Provenance: each value below was estimated by a machine-learned model emulating the named method, and none was calculated or measured. Some random noise has been added.

System: a Li–Au defect pair (Li$_\text{Ge}$–Au$_\text{i}$) in zinc blende SiGe (an ordered alloy); functional: ML-predicted HSE06; binding energy of the complex (neutral pair from neutral constituents, > 0 is attractive): 3.5 eV.
At the ML-predicted HSE06 level, the association energy for neutral defects (> 0 is attractive) for Cd on Si's site next to Sn on Si's site in diamond cubic Si (Fd-3m) is about 0.1 eV.
Within the ML-predicted HSE06 approximation, the binding energy E_b for neutral defects (positive = bound) for the Fe_i-F_Ge complex in zinc-blende Si0.5Ge0.5 (ordered alloy) takes the value about 2.6 eV.
The ML-predicted HSE06 attachment energy (one extra neutral interstitial joining a neutral cluster, positive if bound) for one W atom in an interstitial position held at a vacant site bordered by one Ga in substitutional positions in diamond cubic silicon is about 3.16 eV.
Using ML-predicted HSE06, we find that the interstitial detachment energy (cost of moving the added interstitial far from the cluster, all species neutral) for F at an interstitial site attached to a cluster of one Se substituted next to a vacancy in diamond-cubic Ge is about 1.9 eV.
